The numbers that follow are not calculations or measurements: all are machine-learned estimates of what the specified method would give. Some random noise has been added.

Evaluating the impurity-modified work of separation for a film of Sr(001) on orthorhombic perovskite-type LaScO3(100) with 1.1e15 Cr atoms per square centimetre at the interface (remark: not checked against measurements) with ML-estimated r2SCAN gives about 1.0 J/m².
The relaxed work of separation (cost per unit area of detaching the film, with the impurity on the more favourable face) obtained with ML-estimated r2SCAN+rVV10 for Ru(0001) on baddeleyite-type ZrO2(-111) with 13.5 N atoms per square nanometre where the two meet (remark: this method failed a lab check: a work of adhesion's change between two substrates) is about 0.5 J/m².
[ML-estimated r2SCAN+rVV10] The separation energy per unit area (after relaxation, impurity kept on the side that minimizes the energy) for the interface between Ru(0001) and O-ended delafossite-type PdCoO2(0001) containing Al at an areal density of 6.3 nm^-2 (remark: this method has passed no lab check, and failed one on pairs that react) is 3.5 J/m².
The relaxed separation work for In(101) deposited over 2.6e14 atoms/cm² of F on ScPO4(100) (zircon structure) (remark: not checked against measurements), according to ML-estimated r2SCAN, is 0.42 J/m².
This section concerns Bi(0001) deposited over 7.2 C atoms per square nanometre on Sc-ended ScB2(0001) (aluminium diboride structure) (remark: not checked against measurements), whose work of separation after relaxation in ML-estimated r2SCAN is 1.0 J/m².
The ML-estimated r2SCAN+rVV10 number for the work of separation (relaxed separated slabs minus the joined interface, per unit area, with the impurity on its preferred side) of a film of TiN(001) on Ti-ended Ti2AlC(0001) (211 MAX structure) with a sheet density of 1.3e15 Al atoms per cm² at the interface (remark: this method has passed no lab check, and failed one on pairs that react) is 1.38 J/m².
Here the relaxed separation work (lower of the values for leaving the impurity on the film or on the substrate) for the Ag(001)/TaSi2(11-21) (C40 structure) interface with S at an areal density of 13.0 nm^-2 (remark: not checked against measurements) is given by ML-estimated r2SCAN as 0.52 J/m2.
At the ML-estimated r2SCAN level, the relaxed separation energy per unit area for the Ag(001)/rock salt-type HfC(001) junction incorporating N at a coverage of 0.92 ML (remark: not checked against measurements) is about 0.89 J/m².
Estimated work of separation for the interface between Co(0001) and quartz-type SiO2(0001) containing a sheet density of 4.9e14 Cr atoms per cm² (remark: this method failed a lab check: a work of adhesion's change between two substrates) (ML-estimated r2SCAN+rVV10): about 0.84 J/m².
The relaxed film-substrate work of separation obtained with ML-estimated r2SCAN for the Pt(111)/Pt-ended PtCoO2(0001) (delafossite structure) stack with Zr at an areal density of 8.3 nm^-2 between the layers (remark: not checked against measurements) is 5.19 J/m2.
With ML-estimated r2SCAN+rVV10, the work of separation (relaxed, with the impurity staying on whichever surface gives the lower energy) for Pb(111) bonded to B-ended aluminium diboride-type ZrB2(0001) with a sheet density of 7.7e14 F atoms per cm² in between (remark: this method has passed no lab check, and failed one on pairs that react) is 1.3 J/m².
Applied to the interface between CuAu(101) and Hf-ended HfB2(0001) (aluminium diboride structure) containing S at a dose of 2.6e14 cm^-2 (remark: not checked against measurements), ML-estimated r2SCAN gives the relaxed work of adhesion as about 2.1 J/m2.
